Output of a DFT surrogate.

W₃Rh₂Ir₃ in Immm, orthorhombic by ML-r2SCAN -> states at Fermi level 0.568 per eV per atom
LaCu₃C₂ in P4̄, tetragonal by ML-r2SCAN -> states at Fermi level 0.272 per eV per atom